Machine-learning estimates, not calculations

With ML-predicted HSE06, we obtain for a nearest-neighbor pair of Zr substituting for Ga and substitutional B on the Ga sublattice in beta-Ga2O3 in C2/m a binding energy evaluated at mid-gap of 0.19 eV.
Calculations on the nearest-neighbour pair of a single C interstitial and substitutional Ti on the Zr site in m-ZrO2 with ML-predicted HSE06 yield a binding energy associated with Ti_Zr(0) + C_i(+4) → Ti_Zr–C_i(+4) of 0.83 eV.
Calculations on the first-neighbour pair formed by the In_C substitutional defect and H at an interstitial site in 4H-SiC with surrogate HSE06 yield a E_B (neutral) of 2.48 eV.
With ML-predicted HSE06, we obtain for a complex of Sb replacing a Si atom and a F_i interstitial in α-quartz SiO2 a pair binding energy at total charge +1 of 0.37 eV.
With ML-predicted HSE06, we obtain for the F_N-Ni_Si pair in Si2N2O in Cmc21 a charge-conserving binding energy for F_N(+2) + Ni_Si(-1) → F_N–Ni_Si(+1) of 2.73 eV.
With estimated HSE06, we obtain for Sn occupying one Al site immediately neighbouring a single W atom replacing Al in α-Al2O3 a binding energy (positive if they attract) (between neutral defects) of 0.86 eV.
Calculations on a complex of substitutional Si on the Ca sublattice and the F vacancy in fluorite CaF2 with estimated HSE06 yield a pair binding energy at total charge 0 of 1.09 eV.
Calculations on B on Si's site next to interstitial Li in SiGe, ordered as zinc blende (the real alloy is random) with ML-predicted HSE06 yield a binding energy (positive if they attract) (Fermi level at the conduction band's bottom) of 0.36 eV.